- La2Ti2O5S2 (I4/mmm): ML-r²SCAN energy of formation -3.2 eV per atom
- AgNi (Pnma), neutral Ni-site vacancy, Ni-rich: ML-r²SCAN defect formation energy 0.6 eV
- CsRbNaSrTl4Br9 (P2/m): ML-r²SCAN+rVV10 predicted band gap 3.6 eV
- Y9Si3C2 (P21/m): ML-PBEsol + SOC resistivity at 300 K 177 μΩ cm
- NaSb0.75Ta0.25O3/PbGe0.25Ti0.75O3 heterojunction grown on LaAl0.5Ga0.5O3(001): an ML model of a dielectric-dependent hybrid + SOC (remark: this method failed a lab check) electron barrier from the first layer into the second -0.2 eV
- Ag0.5K0.5NbO3/LaSc0.5Ga0.5O3 heterojunction grown on SrTiO3(001): an ML model of a dielectric-dependent hybrid + SOC (remark: this method failed a lab check) electron barrier from the first layer into the second 3.6 eV
- Al0.0625Ga0.9375As0.5625Sb0.4375/InP on GaSb(001): ML-HSE06 + SOC (remark: this method failed a lab check) electron barrier from the first layer into the second 0.0 eV
- Zn2Sn2Sb3As (C2), O-on-Sb substitution: an ML model of the study of a defect (r²SCAN+rVV10, against HSE06's band edges) (remark: further charges may be stable) defect's formation energy in mid-gap, under the growth that favours it 2.1 eV
- PtAlSi(101) (Pnma): ML-r²SCAN adsorption energy of S by r2SCAN -1.3 eV
- Os (10-10)/1L-PtTe2 junction: ML-r²SCAN+rVV10 with HSE06 band edges (remark: this method failed a lab check) electron barrier 1.1 eV
- Li3Y2AcS6 (C2/m): ML-HSE06 predicted band gap 3.0 eV
- Ta8Ru2N5 (P4/nmm): ML-r²SCAN shear modulus 152 GPa